ML-r²SCAN+rVV10 predicts that rubidium thallium thorium chloride (RbTlThCl$_{6}$) (#163) has an effective mass of electrons of 21.2 m0. ML-r²SCAN+rVV10 gives strontium calcium arsenide (SrCa$_{2}$As$_{2}$) (#164) an effective mass of electrons of 0.68 m0.